At the ML-r2SCAN+rVV10 level, a (001)-oriented surface of Ga1 In1 S4 Zn1 (I-4, #82) shows an ionisation energy of 6.2 eV.

At the ML-r2SCAN meta-GGA level, the crystalline Mo3HfC4/a-HfO2 interface (remark: a learned potential made the glass) shows a work per unit area to separate the interface without relaxation of 1.7 J m⁻².

According to ML-r2SCANh, C4 Cs2 K2 Pd1 Pt1 (P4_12_12, #92) has an enthalpy of formation of -0.1 eV atom⁻¹.

At the ML-r2SCAN, quasi-harmonic to first order level, Lu1 Mn1 O6 P1 (P312, #149) shows a direction-averaged linear expansion coefficient αL(300 K) computed with the r2SCAN functional of 4 ppm/K.

At the ML-r2SCAN+rVV10 level, Sr6Ti2AlGe9 (Pmm2) shows an enthalpy of formation of -0.6 eV atom⁻¹.

According to ML-r2SCAN+rVV10 with HSE06 band edges, ML α-In2Se3 (octahedral In down) in contact with Zn(10-10) (remark: this method failed a lab check) has an electron injection barrier of -0.5 eV.

At the ML-r2SCAN+rVV10 level, amorphous Te51Se29Ge20 (remark: a learned potential made the glass) shows a modulus of elasticity of 17 GPa.

According to ML-r2SCAN meta-GGA, a (100)-oriented surface of O7 Rb2 Sr1 Ta2 (Fmm2, #42) has a surface energy of 0.2 J m⁻².

At the ML-r2SCAN+rVV10 level, the (010) surface of AgBSe2 (Cm) (from the bulk band edges) shows an ionisation energy of 5.2 eV.

According to ML-r2SCAN meta-GGA, Si2B11P (Cm) has a predicted band gap of 2.1 eV.

At the ML-r2SCAN meta-GGA level, HfPd6Ge (P4/mmm) shows a plasma frequency of 2.7 eV.

According to ML-r2SCAN meta-GGA, amorphous Si0.72Al0.28OxNy (N/(N+O) = 0.35) (remark: a learned potential made the glass) has a predicted band gap Eg including band-tail states of 3.7 eV.